# A fitted model's guesses for known or invented materials (not calculations)

Q: What does ML-r2SCAN+rVV10 give for Tl2LaPuS4 (P2/m)?
A: The predicted SOC-corrected band gap is 0.69 eV.

Task: estimate the ML-r²SCAN result for zinc tantalum zirconium nitride (Zn4TaZr3N8) (R-3m).
Answer: predicted SOC-corrected band gap 0.00 eV

Task: estimate the ML-r²SCAN result for TeCrO4 (Cc).
Answer: predicted SOC-corrected band gap 0.46 eV

Q: What does ML-HSE give for mercury telluride (Hg5Te3) (I4/mcm)?
A: The predicted SOC-corrected band gap is 0.03 eV.

Task: estimate the ML-HSE result for VSeO4 (Pnma).
Answer: predicted SOC-corrected band gap 3.33 eV

Task: estimate the ML-GW (G0W0 from r2SCAN) result for HgSiO3 (R-3).
Answer: predicted SOC-corrected band gap 3.07 eV

Task: estimate the ML-r²SCAN result for holmium osmium silicide (HoOs2Si2) (I4/mmm) (remark: 4f levels left out).
Answer: predicted SOC-corrected band gap 0.00 eV

Task: estimate the ML-r2SCANh result for Cu8Fe4SbO4(PO4)7 (P1).
Answer: predicted SOC-corrected band gap 0.86 eV

Q: What does ML-HSE06+D3 give for PbK4Si2Se6 (C2)?
A: The predicted SOC-corrected band gap is 2.45 eV.

Task: estimate the ML-HSE result for SO2(TeO3) (Cc).
Answer: predicted SOC-corrected band gap 4.56 eV

Task: estimate the ML-HSE result for SrSiPbSe4 (P1).
Answer: predicted SOC-corrected band gap 2.14 eV

Task: estimate the ML-r2SCAN+rVV10 result for the Sr-Ga-In-Bi compound Sr2Ga4InBi3 (P-4m2).
Answer: predicted SOC-corrected band gap 0.00 eV

Task: estimate the ML-r²SCAN result for the Ba-Au-In compound Ba4Au3In (Pmm2).
Answer: predicted SOC-corrected band gap 0.00 eV

Q: What does ML-HSE give for H3OMnCl2F (P-3m1)?
A: The predicted SOC-corrected band gap is 5.46 eV.

Task: estimate the ML-r2SCAN+U result for FeSrSbO6 (Cc).
Answer: predicted SOC-corrected band gap 1.31 eV

Task: estimate the ML-r2SCAN+rVV10 result for MnSbPb (C2/m).
Answer: predicted SOC-corrected band gap 0.00 eV